crystal; space group; system; theory; surface energy σ [J m⁻²]
ErFeZn2; C2; (11-1) surface; ML-DFT (r2SCAN); 1.41